monoclinic As2S3 (010) with a trigonal Ta2C (10-10) overlayer was studied in ML-r2SCAN+rVV10 (remark: this method failed a lab check), where its work of separation W_sep equals 3.59 J/m2. tetragonal Mn2Nb5CrGeN5 [P-4m2] was studied in ML-DFT (r2SCAN), where its estimated E_gap equals 0.00 eV.